Approximate values: calculated results with some random noise added.

For a system consisting of the Si₁₋ₓGeₓ (x = 0.875)/In₀.₁₂₅Ga₀.₈₇₅As₀.₈₇₅P₀.₁₂₅ interface, coherently strained to (110)-oriented GaAs, the approximate HSE06 with spin–orbit coupling valence band offset E_v(Si₀.₁₂₅Ge₀.₈₇₅) − E_v(In₀.₁₂₅Ga₀.₈₇₅As₀.₈₇₅P₀.₁₂₅) is about 0.3 eV.
Checked the approximate HSE06 with spin–orbit coupling valence band offset E_v(ZnTe) − E_v(AlAs₀.₂₅Sb₀.₇₅) for the ZnTe/AlAs₁₋ₓSbₓ (x = 0.75) interface, coherently strained to (110)-oriented GaSb and got -0.2 eV.
System: the In₀.₉₃₇₅Al₀.₀₆₂₅As₀.₈₇₅Sb₀.₁₂₅/AlₓGa₁₋ₓSb (x = 0.0625) interface, coherently strained to (001)-oriented InAs; functional: approximate HSE06 with spin–orbit coupling; valence band offset E_v(In₀.₉₃₇₅Al₀.₀₆₂₅As₀.₈₇₅Sb₀.₁₂₅) − E_v(Al₀.₀₆₂₅Ga₀.₉₃₇₅Sb): -0.40 eV.
Note on the AlₓGa₁₋ₓSb (x = 0.4375)/In₀.₈₇₅Al₀.₁₂₅As₀.₈₇₅Sb₀.₁₂₅ interface, coherently strained to (001)-oriented InAs: valence band offset E_v(Al₀.₄₃₇₅Ga₀.₅₆₂₅Sb) − E_v(In₀.₈₇₅Al₀.₁₂₅As₀.₈₇₅Sb₀.₁₂₅) with approximate HSE06 with spin–orbit coupling is 0.40 eV.
Method: approximate dielectric-dependent hybrid with spin–orbit coupling; property: valence band offset E_v(PbHf₀.₇₅Ti₀.₂₅O₃) − E_v(PbZr₀.₅Sn₀.₅O₃); structure: the PbHfₓTi₁₋ₓO₃ (x = 0.75)/PbZrₓSn₁₋ₓO₃ (x = 0.5) interface, coherently strained to (001)-oriented PbZr₀.₅Sn₀.₅O₃; value: about 0.2 eV.
